# Neural-network predictions for possibly hypothetical materials

Calculations on Sr₃La₆Tb₂Au₉ [R3] with ML-r2SCAN yield a ρ_calc of 9.3 g cm⁻³. Calculations on In₄BiSb₅ [I4/mmm] with ML-r2SCAN+rVV10 yield a ρ_calc of 7.50 g cm⁻³. Calculations on Ti₂VO₄ [P4₁22] with ML-r2SCAN+U yield a ρ_calc of 4.52 g cm⁻³. With ML-r2SCAN, we obtain for LiGaSn2(BO3)4 [R-3] a ρ_calc of 4.74 g cm⁻³. With ML-r2SCAN, we obtain for HfAgAlC [P6₃mc] a ρ_calc of 8.81 g cm⁻³. With ML-HSE06, we obtain for Sr₃Y₄O₉ [R3] a ρ_calc of 4.96 g cm⁻³. With ML-r2SCAN+rVV10, we obtain for AgHf₂Te₄ [Fd3̄m] a ρ_calc of 7.79 g cm⁻³. With ML-r2SCAN, we obtain for Hf₃Ir₃In₂Sb [Imm2] a ρ_calc of 13.6 g cm⁻³. Calculations on GaNiIr₂Pt [C2/m] with ML-r2SCAN yield a ρ_calc of 17.1 g cm⁻³. Calculations on TlSn2AlSe4 [C2/m] with ML-r2SCAN yield a ρ_calc of 5.78 g cm⁻³. With ML-r2SCAN, we obtain for Ca₈Tb₂Ir [C2/m] a ρ_calc of 3.37 g cm⁻³. Calculations on FeCu₈ [I4/mmm] with ML-r2SCAN yield a ρ_calc of 9.00 g cm⁻³. With ML-r2SCAN, we obtain for La₃₁InO₃₂Te₈S₁₆ [Cmm2] a ρ_calc of 5.75 g cm⁻³. With ML-r2SCAN, we obtain for Sr3Be2 [C2/m] a ρ_calc of 2.39 g cm⁻³. Calculations on Si₅W₂S₁₃ [P312] with ML-HSE06+D3 yield a ρ_calc of 3.71 g cm⁻³. With ML-r2SCAN, we obtain for NiTeS [Pmn2₁] a ρ_calc of 6.10 g cm⁻³.